Output of a DFT surrogate for known or invented materials (not calculations)

We ran ML-r²SCAN on amorphous SiO2/HfO2 with a mixed-oxide dipole layer (75% Mo, 25% Gd) (remark: a learned potential made the glass; this method failed a lab check; the HfO2 is largely crystalline) and found that its Vth shift is -0.271 V.
When Ti2AgPdBr6 (P2221) is calculated with ML-r2SCAN+U+rVV10, the rigidity modulus is 9.8 GPa.
We ran ML-r²SCAN on the (001) surface of Zr3N (P42/n) and found that its vacuum work function is 3.40 eV.
We ran ML-r2SCAN+rVV10 on tetragonal BaVP (P4/nmm) and found that its rigidity modulus is 15.3 GPa.
We ran ML-r²SCAN on orthorhombic Rb2PtCd (Cmcm) and found that its rigidity modulus is 7.4 GPa.
When FePt(100) (P4/mmm) deposited on CaNb2O4(100) (Pbcm) is calculated with ML-r2SCAN+rVV10 with HSE06 band edges (remark: this method failed a lab check), the barrier height ΦBn is 1.70 eV.
We ran ML-r²SCAN on amorphous Al68Se32 oxynitride with 11% N (remark: a learned potential made the glass) and found that its predicted gap with tail states is 3.05 eV.
We ran ML-r²SCAN on cubic NiIrCuMg (F-43m) and found that its plasma frequency is 5.16 eV.